{"compound": "a-B12Co17Si71", "method": "ML-r2SCAN", "remark": "a learned potential made the glass", "ρ [g cm⁻³]": 4.38}
{"compound": "(Th,P)Ox-inserted amorphous SiO2/HfO2 (inserted cations: 75% Th, 25% P)", "method": "ML-r2SCAN", "remark": "a learned potential made the glass; this method failed a lab check; the HfO2 is largely crystalline", "threshold-voltage change (ΔVTH) [V]": -0.412}
{"compound": "Ba3Ca2Al16Rh3", "space_group": "R-3m", "method": "ML-r2SCAN", "ωp [eV]": 2.88}
{"compound": "a-As7Ga26Te67", "method": "ML-r2SCAN with HSE06's shift", "remark": "a learned potential made the glass; this method failed a lab check", "estimated Tauc gap [eV]": 0.75}
{"compound": "triclinic Li9CrN5 (001) surface", "space_group": "P-1", "method": "ML-r2SCAN", "ionisation energy [eV]": 2.89}
{"compound": "amorphous In60Si33Ga7 oxide", "method": "ML-r2SCAN+rVV10", "remark": "a learned potential made the glass", "Young's modulus of elasticity [GPa]": 92}
{"compound": "Co10Ir17", "space_group": "F-43m", "method": "ML-PBEsol", "E_form [eV per atom]": 0.04}
{"compound": "tetragonal CaPb3W4O16 (110) surface", "space_group": "P-4", "system": "from the bulk band edges", "method": "ML-r2SCAN", "ionisation energy [eV]": 6.64}
{"compound": "cubic Li3YIn4", "space_group": "Im-3m", "system": "In–Li antisite pair, charge: 0", "method": "ML-r2SCAN", "antisite pair formation energy (nearby sites) [eV]": 0.77}
{"compound": "InAlAs (In content 6.25%)/Al0.25Ga0.75As0.8125Sb0.1875 heterojunction, strained to Al0.0625Ga0.9375Sb (110)", "method": "ML-HSE06 + SOC", "remark": "this method failed a lab check", "band offset CBM(second layer) − CBM(first layer) [eV]": -0.49}
{"compound": "monoclinic Mg3Ga4HgCl16", "space_group": "C2/c", "method": "ML-r2SCAN and r2SCAN+rVV10", "static εr": 6.14}
{"compound": "orthorhombic MgBeTe2", "space_group": "Aea2", "method": "ML-r2SCAN+rVV10", "estimated bandgap energy [eV]": 2.52}